# Learned estimates of DFT results for materials that may not exist (not calculations)

With ML-HSE06, we obtain for N<sub>B</sub> in B<sub>3</sub>NO<sub>6</sub>Si<sub>2</sub> in R32 (remark: further charges may be stable) a transition level ε(+1/0) measured from the VBM of 1.56 eV. With ML-r2SCAN with HSE06 band edges, we obtain for Zn<sub>i</sub> in OZn in P6<sub>3</sub>mc (remark: further charges may be stable) a transition level ε(+1/0) measured from the VBM of 2.46 eV. With ML-r2SCAN+rVV10 with HSE06 band edges, we obtain for Li<sub>i</sub> in Ca<sub>5</sub>Li<sub>2</sub>P<sub>8</sub>Sb<sub>2</sub>Th in Cc (remark: further charges may be stable) a transition level ε(+1/0) measured from the VBM of 1.09 eV. Calculations on Se<sub>Ge</sub> in ordered Sr<sub>0.5</sub>Ca<sub>1.5</sub>Ge in Pmc2<sub>1</sub> with ML-r2SCAN with HSE06 band edges (remark: further charges may be stable) yield a transition level ε(+1/0) measured from the VBM of 0.82 eV.